Estimates, from a fitted model

# ML-estimated band gap [electron volts]; ML-estimated thermal conductivity [W/(m K)]; ML-estimated H_V [GPa]; ML-estimated incompressibility [gigapascals]
BaY3ScAg4S9 is 2.08, 0.70, 2.4, 64
BCrN3 [Pnma] is 1.88, 19.2, 12, 107
HgRbAs is 0.17, 1.43, 1.3, 28.7
P₁.₆As₀.₄IrO is 1.13, 10.5, 11, 156
Li₂Ce₀.₉₅Hf₀.₀₅P₂O₈ is 2.96, 3.18, 5.7, 69
FeRbGe₂O₇ is 2.34, 2.55, 5.7, 60
Ag₀.₉₈Au₀.₀₂CrSb₂Se₆ is 0.66, 0.68, 1.5, 37.9
VLiS₃ is 1.04, 1.61, 1.9, 32.4